Estimates from a network trained on simulations for materials that may not exist (not first-principles results):

| compound | symmetry | system | functional | remark | result |
|---|---|---|---|---|---|
| rhombohedral SrLaAsSe | R3m | N at the As position (NAs) | ML-r2SCAN+rVV10 with HSE06 band edges | further charges may be stable | transition level above valence band (0/-1) 1.59 eV |
| monoclinic InTaO4 | C2/m | vacant Ta site (VTa) | ML-HSE06 | further charges may be stable | transition level above valence band (+1/0) 1.43 eV |
| tetragonal BaZnO2 | I-42d | - | ML-r2SCAN | - | electronic permittivity 4.15 |
| Mg2OsMn | Fm-3m | - | ML-r2SCAN | - | bulk modulus 105 GPa |
| monoclinic Na3Ga3Te2S4 (110) | C2/c | - | ML-r2SCAN | - | ionization energy 5.38 eV |
| orthorhombic Sc2HfNi4Ge4 | Immm | - | ML-r2SCAN | - | plasma frequency 2.72 eV |
| orthorhombic ScTi6AlGa4Ru4 | Fddd | - | ML-r2SCAN | - | bulk modulus 159 GPa |
| trigonal La3Sn2Se (10-12) | P-3m1 | - | an ML model of the study of adsorption in HSE06 (starting from r2SCAN's structures) | - | adsorption energy of H by HSE06 -0.49 eV |
| monoclinic AlP4O10 | Cm | - | ML-r2SCAN+U | without LO-TO splitting | highest zone-center phonon frequency 1325 cm-1 |
| monoclinic Gd3Lu13O24 | C2 | vacant O site (VO) | ML-r2SCAN with HSE06 band edges | further charges may be stable | transition level above valence band (+1/0) 3.91 eV |
| tetragonal Ti2Sn4W3O17 | P4mm | - | ML-HSE06 | - | predicted band gap 1.87 eV |
| monoclinic PoO2 | C2/m | - | ML-HSE06, on the structure from B3LYP | - | electronic permittivity in HSE06 5.54 |
| cubic Cs2AgYCl6 | Fm-3m | - | ML-r2SCAN+rVV10, without spin-orbit coupling, averaged at 300 K, over all directions | - | mean hole mass 1.19 mₑ |
| indium phosphide/Al0.5625Ga0.4375As0.25Sb0.75, strained to InP (001) | - | - | ML-HSE06 + spin-orbit coupling | this method failed a lab check | hole barrier from the first layer into the second -0.87 eV |
| orthorhombic NaBiCl4 | P21212 | - | ML-r2SCAN | - | predicted band gap 3.85 eV |
| Hf3Sr5N2 | Ibam | (101) surface | ML-r2SCAN | - | surface energy 0.54 J/m2 |